These calculated values have been blurred a little, so none is exact

MgO, complex of a Sc-for-Mg substitution and a Sc-for-Mg substitution (ScMg–ScMg) by approximate HSE -> association energy (positive = bound) for Sc<sub>Mg</sub>[0] + Sc<sub>Mg</sub>[+] ⇌ (Sc<sub>Mg</sub>–Sc<sub>Mg</sub>)[+] 0.85 eV
monoclinic HfO2 in P21/c, In on Hf's site next to Y on Hf's site by approximate HSE (remark: the host may rearrange around In_Hf–Y_Hf(0)) -> association energy (positive = bound) for neutral defects 0.95 eV
2H-MoS<sub>2</sub> in P6<sub>3</sub>/mmc, #194, complex of a Se-for-S substitution and an interstitial H atom (Se<sub>S</sub>–H<sub>i</sub>) by approximate HSE -> (+/0) thermodynamic transition level above the valence band edge 1.02 eV
BeO in P6<sub>3</sub>mc, #186, diffusion of the Zn<sub>Be</sub>-V<sub>Be</sub> complex, wurtzite, 2- charge state by approximate HSE -> 2D migration barrier in the (0 0 1) plane 1.44 eV
alpha-Al2O3 in R-3c, Ca on Al's site next to Si on Al's site by approximate HSE (remark: some electrons of Ca_Al–Si_Al(-4) may be the host's own; the host may rearrange around Ca_Al–Si_Al(-4); some electrons of Si_Al(-3) may be the host's own) -> association energy (positive = bound) for Ca<sub>Al</sub>[-] + Si<sub>Al</sub>[3-] ⇌ (Ca<sub>Al</sub>–Si<sub>Al</sub>)[4-] -0.3 eV
alpha-quartz SiO<sub>2</sub> in P3<sub>2</sub>21, #154, complex of a C-for-O substitution and a N-for-O substitution (CO–NO) by approximate HSE -> (+/0) thermodynamic transition level above the valence band edge 3.84 eV
YOF in R-3m, In migration by the interstitial mechanism, rhombohedral, charge +1 by approximate HSE -> 2D migration barrier in the (0 0 1) plane 1.42 eV
GaAs, complex of a Ga-on-As antisite and an interstitial Li atom (Ga<sub>As</sub>–Li<sub>i</sub>) by approximate HSE -> association energy (positive = bound) for Ga<sub>As</sub>[0] + Li<sub>i</sub>[+] ⇌ (Ga<sub>As</sub>–Li<sub>i</sub>)[+] 0.23 eV
GaN, complex of a Mg-for-Ga substitution and an interstitial F atom (Mg<sub>Ga</sub>–F<sub>i</sub>) by approximate HSE (remark: Mg_Ga–F_i can rearrange into a lower defect; F_i can rearrange into a lower defect) -> association energy (positive = bound) for neutral defects 2.6 eV
Y2O3 in Ia-3, Ga migration by the vacancy mechanism, bixbyite, on Y's site, paired with a vacancy of Y, charge -3 by approximate HSE -> migration barrier for 3D percolation 2.33 eV
4H-SiC, complex of a C-on-Si antisite and an interstitial O atom (C<sub>Si</sub>–O<sub>i</sub>) by approximate HSE (remark: C_Si–O_i can rearrange into a lower defect) -> association energy (positive = bound) for C<sub>Si</sub>[0] + O<sub>i</sub>[0] ⇌ (C<sub>Si</sub>–O<sub>i</sub>)[0] 1.07 eV
sinoite (Si<sub>2</sub>N<sub>2</sub>O), complex of an interstitial H atom and an interstitial H atom (H<sub>i</sub>–H<sub>i</sub>) by approximate HSE -> (2+/0) thermodynamic transition level above the valence band edge 1.58 eV
monoclinic Ga<sub>2</sub>O<sub>3</sub>, complex of a C-for-O substitution and a C-for-O substitution (CO–CO) by approximate HSE -> association energy (positive = bound) for C<sub>O</sub>[-] + C<sub>O</sub>[0] ⇌ (C<sub>O</sub>–C<sub>O</sub>)[-] 2.44 eV
InP, complex of a P-on-In antisite and a Si-for-In substitution (PIn–SiIn) by approximate HSE -> association energy (positive = bound) for P<sub>In</sub>[2+] + Si<sub>In</sub>[+] ⇌ (P<sub>In</sub>–Si<sub>In</sub>)[3+] -1.06 eV
CdTe, complex of an As-for-Te substitution and a Cl-for-Te substitution (AsTe–ClTe) by approximate HSE -> association energy (positive = bound) for neutral defects 2.26 eV
baddeleyite (ZrO<sub>2</sub>), complex of an Al-for-Zr substitution and a Sr-for-Zr substitution (AlZr–SrZr) by approximate HSE (remark: the host may rearrange around Al_Zr–Sr_Zr(-1); the host may rearrange around Sr_Zr(0)) -> association energy (positive = bound) for Al<sub>Zr</sub>[-] + Sr<sub>Zr</sub>[0] ⇌ (Al<sub>Zr</sub>–Sr<sub>Zr</sub>)[-] 1.28 eV
ZrSiO4 in I41/amd, Sn migration by the interstitial mechanism, zircon-type, charge +4 by approximate r²SCAN (remark: In r2SCAN a form with the displaced host atom further from the guest, or the host further rearranged, lies up to 0.6 eV below the lowest compact form) -> ΔE<sub>m</sub> ([0 0 1] direction) 1.06 eV
hafnon (HfSiO<sub>4</sub>), complex of a F-for-O substitution and a N-for-O substitution (FO–NO) by approximate HSE -> association energy (positive = bound) for F<sub>O</sub>[+] + N<sub>O</sub>[2+] ⇌ (F<sub>O</sub>–N<sub>O</sub>)[3+] -0.52 eV
HfZrO4 in Pc, N on O's site next to Y on Hf's site, an ordered alloy by approximate HSE -> association energy (positive = bound) for N<sub>O</sub>[3+] + Y<sub>Hf</sub>[-] ⇌ (N<sub>O</sub>–Y<sub>Hf</sub>)[2+] 0.4 eV
diamond cubic Si in Fd-3m, interstitial F next to interstitial F by approximate HSE -> (2+/0) thermodynamic transition level above the valence band edge -0.43 eV
rutile GeO<sub>2</sub>, complex of a F-for-O substitution and a Ge monovacancy (FO–VGe) by approximate HSE (remark: the host may rearrange around F_O–v_Ge(0); F_O–v_Ge can rearrange into a lower defect; the host may rearrange around v_Ge(-1); v_Ge can rearrange into a lower defect) -> association energy (positive = bound) for F<sub>O</sub>[+] + V<sub>Ge</sub>[-] ⇌ (F<sub>O</sub>–V<sub>Ge</sub>)[0] 1.9 eV
In<sub>2</sub>O<sub>3</sub> in Ia-3, #206, migration of the S interstitial, bixbyite, 2+ charge state by approximate HSE -> migration barrier for 3D percolation 1.6 eV
wurtzite ZnO in P63mc, In on Zn's site next to N on O's site by approximate HSE -> association energy (positive = bound) for E<sub>F</sub> at midgap 0.84 eV
AlN, complex of an Y-for-Al substitution and the N self-interstitial (Y<sub>Al</sub>–N<sub>i</sub>) by approximate HSE -> (2+/+) thermodynamic transition level below the conduction band edge 4.69 eV